These calculated values have been blurred a little, so none is exact.

System: the (As_{Si} + Vac_{Si}) complex in zinc-blende Si0.5Ge0.5 (an ordered alloy) (remark: As_Si–v_Si(0) can rearrange into a lower defect); functional: approximate HSE06; binding energy (positive if they attract) (between neutral defects): 0.90 eV.
For the (S_{N} + Si_{Al}) complex in aluminum nitride AlN, the lowest energy found relative to the nearest pair (charge +2, 4.37 Å apart) expected from approximate r²SCAN is 0.00 eV.
The approximate HSE06 functional places the partition energy (inside Al0.25Ga0.75N less inside GaN) for interfacial N-site O in the Al0.25Ga0.75N/GaN(0001) heterostructure (2.85×10¹⁴ per cm²) at 0.16 eV.
The approximate r²SCAN result for the lowest energy found relative to the nearest pair (charge +2, 3.61 Å apart) of the (O_{N} + S_{N}) complex in cubic BN (F-43m) is 0.0 eV.
